# ML estimates for known or invented materials (not simulated directly)

Calculations on β-Al1.5Ga0.5O3/β-Al0.75In0.25GaO3 on β-Al0.25In0.25Ga1.5O3(010) with an ML model of a dielectric-dependent hybrid with spin–orbit coupling (remark: this method failed a lab check) yield an electron barrier from the first layer into the second of -0.9 eV.

Calculations on the interface of LaScO3 with Sr0.5Pb0.5TiO3 grown on SrSn0.25Ti0.75O3(001) with an ML model of a dielectric-dependent hybrid with spin–orbit coupling (remark: this method failed a lab check) yield an electron barrier from the first layer into the second of -2.7 eV.